Values estimated by a neural network for known or invented materials (not simulated directly):

[ML-r2SCAN+rVV10 shifted to the HSE06 gap] C4H10S (Cmcm): predicted energy difference ΔE (absorption onset minus band gap) = 0.212 eV
[ML-r2SCAN shifted to the HSE06 gap] K3LaU2O9 (P-3m1): predicted energy difference ΔE (absorption onset minus band gap) = 0.544 eV
[ML-r2SCAN+rVV10 shifted to the HSE06 gap] C7H17EuO11 (Pbcm): predicted energy difference ΔE (absorption onset minus band gap) = 0.038 eV
[ML-r2SCAN+rVV10 shifted to the HSE06 gap] GaSbSiSe2 (P63mc): predicted energy difference ΔE (absorption onset minus band gap) = 0.671 eV
[ML-r2SCAN shifted to the HSE06 gap] potassium metavanadate (KVO3) (P21212): predicted energy difference ΔE (absorption onset minus band gap) = 0.043 eV
[ML-r2SCAN shifted to the HSE06 gap] Cs3KSbAs3Cl16 (P312): predicted energy difference ΔE (absorption onset minus band gap) = 0.099 eV
[ML-r2SCAN+rVV10 shifted to the HSE06 gap] Cs5Y3Si4Se2S13 (P212121): predicted energy difference ΔE (absorption onset minus band gap) = 0.155 eV
[ML-r2SCAN+rVV10 shifted to the HSE06 gap] AgCuZnSiSe4 (I-4): predicted energy difference ΔE (absorption onset minus band gap) = 0.071 eV
[ML-r2SCAN+rVV10 shifted to the HSE06 gap] Cs2ZrAg2Te4 (C222): predicted energy difference ΔE (absorption onset minus band gap) = 0.596 eV
[ML-r2SCAN shifted to the HSE06 gap] Sr2UO2N2 (I4/mmm): predicted energy difference ΔE (absorption onset minus band gap) = 0.285 eV
[ML-r2SCAN shifted to the HSE06 gap] LuBa2InO5 (Ima2): predicted energy difference ΔE (absorption onset minus band gap) = 0.721 eV
[ML-r2SCAN shifted to the HSE06 gap] CaPtGa2O5 (C2/m): predicted energy difference ΔE (absorption onset minus band gap) = 0.896 eV
[ML-r2SCAN shifted to the HSE06 gap] FeSb4 (C2221): predicted energy difference ΔE (absorption onset minus band gap) = 0.226 eV
[ML-r2SCAN+rVV10 shifted to the HSE06 gap] C17H16As4S (Cc): predicted energy difference ΔE (absorption onset minus band gap) = 0.047 eV
[ML-r2SCAN+rVV10 shifted to the HSE06 gap] C10H8O2 (P-1): predicted energy difference ΔE (absorption onset minus band gap) = 0.094 eV
[ML-r2SCAN+rVV10 shifted to the HSE06 gap] RbCl2F (P4/mmm): predicted energy difference ΔE (absorption onset minus band gap) = 0.818 eV
[ML-r2SCAN shifted to the HSE06 gap] Sr2CuMgSb2F14 (P31m): predicted energy difference ΔE (absorption onset minus band gap) = 0.061 eV
[ML-r2SCAN shifted to the HSE06 gap] La2FeTaO7 (Imma): predicted energy difference ΔE (absorption onset minus band gap) = 0.171 eV
[ML-r2SCAN shifted to the HSE06 gap] RbGaF4 (Pmmn): predicted energy difference ΔE (absorption onset minus band gap) = 0.323 eV
[ML-r2SCAN+rVV10 shifted to the HSE06 gap] SbAgSe2 (Pnma): predicted energy difference ΔE (absorption onset minus band gap) = 0.210 eV
[ML-r2SCAN+rVV10 shifted to the HSE06 gap] Li2Cd3Cu4Sn3Te9S3 (P312): predicted energy difference ΔE (absorption onset minus band gap) = 0.093 eV
[ML-r2SCAN shifted to the HSE06 gap] KBe2Zn2Sb2P (R-3m): predicted energy difference ΔE (absorption onset minus band gap) = 0.844 eV
[ML-r2SCAN+rVV10 shifted to the HSE06 gap] Pt(HI2)I4 (P3): predicted energy difference ΔE (absorption onset minus band gap) = 0.187 eV
[ML-r2SCAN shifted to the HSE06 gap] MoMgF6 (R-3): predicted energy difference ΔE (absorption onset minus band gap) = 0.811 eV
[ML-r2SCAN+rVV10 shifted to the HSE06 gap] CsTbSeTe (P63mc) (remark: 4f levels left out): predicted energy difference ΔE (absorption onset minus band gap) = 0.897 eV
[ML-r2SCAN shifted to the HSE06 gap] CaGa3Si2Se2 (Aea2): predicted energy difference ΔE (absorption onset minus band gap) = 0.495 eV
[ML-r2SCAN shifted to the HSE06 gap] Mg3B2As4 (P212121): predicted energy difference ΔE (absorption onset minus band gap) = 0.462 eV
[ML-r2SCAN shifted to the HSE06 gap] Sr2MgAs2 (Cmc21): predicted energy difference ΔE (absorption onset minus band gap) = 0.210 eV
[ML-r2SCAN shifted to the HSE06 gap] Sr(CH2)2 (I41/amd): predicted energy difference ΔE (absorption onset minus band gap) = 0.226 eV
[ML-r2SCAN+rVV10 shifted to the HSE06 gap] Na4Cs2NAs (P-6m2): predicted energy difference ΔE (absorption onset minus band gap) = 0.216 eV
[ML-r2SCAN shifted to the HSE06 gap] Li5SiAs3 (Cc): predicted energy difference ΔE (absorption onset minus band gap) = 0.461 eV
[ML-r2SCAN+rVV10 shifted to the HSE06 gap] K3TlCe2S6 (C2/m): predicted energy difference ΔE (absorption onset minus band gap) = 0.168 eV